Surrogate-model predictions

Formula, Symmetry, System, Method, Remark, Result
monoclinic hafnium oxide, -, Na_Hf-C_Hf, estimated HSE, shallow levels aren't counted, (1+/2+) thermodynamic transition level above the valence band edge 0.47 eV
4H-silicon carbide, -, N_i-B_Si, ML-HSE, shallow levels aren't counted, (0/1+) thermodynamic transition level below the conduction band edge 2.29 eV
orthorhombic disilicon dinitride oxide, Cmc21, "Ge diffusing interstitially, q = +4", ML-r²SCAN, -, migration barrier 1.2 eV
Ta, Im-3m, "N migration by the vacancy mechanism, bcc, on Ta's site, paired with a vacancy of Ta", ML-estimated r²SCAN, -, migration barrier 1.48 eV
alpha-quartz silica, P3221, Te_O-C_Si, ML-estimated HSE, -, "pairing energy (neutral pair from neutral constituents, positive = bound) 1.73 eV"
bixbyite indium oxide, Ia-3, F_O-Ba_In, estimated HSE, -, "pairing energy (neutral pair from neutral constituents, positive = bound) 2.67 eV"
rutile tin dioxide, P42/mnm, W_Sn-Nb_Sn, ML-HSE, -, "pairing energy (Nb_Sn[1+] + W_Sn[0] ⇌ (Nb_Sn-W_Sn)[1+], positive = bound) 0.22 eV"
α-Al2O3, R-3c, Lu on Al's site next to interstitial Cu, estimated HSE, shallow levels aren't counted, (1-/1+) thermodynamic transition level above the valence band edge 6.93 eV
diamond (carbon), -, F_i-Sn_C, ML-HSE, -, "pairing energy (neutral pair from neutral constituents, positive = bound) 1.04 eV"
CuAu-I ordered InGaAs2, P-4m2, "Zn_Ga-Sr_Ga, an ordered alloy", ML-estimated HSE, -, "pairing energy (neutral pair from neutral constituents, positive = bound) 0.24 eV"
β-Ga2O3, C2/m, Nb on Ga's site next to interstitial Cl, ML-HSE, -, "pairing energy (Nb_Ga[0] + Cl_i[1-] ⇌ (Nb_Ga-Cl_i)[1-], positive = bound) 0.64 eV"
diamond cubic Si, Fd-3m, C on Si's site next to interstitial Mn, ML-predicted HSE, shallow levels aren't counted, (1+/2+) thermodynamic transition level above the valence band edge 0.25 eV
molybdenite (molybdenum disulfide), P63/mmc, Y_Mo-P_S, estimated HSE, -, "pairing energy (P_S[1-] + Y_Mo[1-] + 2 h⁺ ⇌ (P_S-Y_Mo)[0], positive = bound) 0.44 eV"
wurtzite gallium nitride, P63mc, Ti_Ga-Ge_Ga, ML-HSE, -, "pairing energy (neutral pair from neutral constituents, positive = bound) 0.04 eV"
zinc-blende indium phosphide, F-43m, "Pt diffusing interstitially, q = 0", surrogate r²SCAN, -, migration barrier 0.75 eV
B3 aluminum arsenide, -, C_i-S_As, ML-estimated HSE, -, "pairing energy (S_As[1+] + C_i[0] ⇌ (S_As-C_i)[1+], positive = bound) 0.47 eV"